Estimated by a model fitted to DFT

| crystal | case | functional | binding energy (positive if they attract) (between neutral defects) [eV] |
|---|---|---|---|
| 4H-silicon carbide | zinc-arsenic pair (Zn_C–As_Si) | ML-predicted DFT-HSE06 | 3.26 |